compound & symmetry & system & functional & result \\
\hline
C12H13CsO9 & P-1 & neutral H vacancy, H-rich & ML-r2SCAN & formation energy 2.1 eV \\
W3B2 & Immm & neutral B-site vacancy, in the boron-rich limit & ML-r2SCAN & formation energy 0.8 eV \\
Co (0001)/SnSe monolayer junction & - & - & ML-r²SCAN+rVV10 & unrelaxed work of separation 2.3 J/m² \\
La4Mg3 & R-3m & - & ML-r2SCAN & predicted band gap 0.0 eV \\